Ti5GaSb4 (space group P4/mmm) by ML-r²SCAN => interband ε2 at 5 eV 13
tetragonal Sr2Zn4AlSi3 (space group P-4m2) by ML-r²SCAN => elastic stiffness C66 43 GPa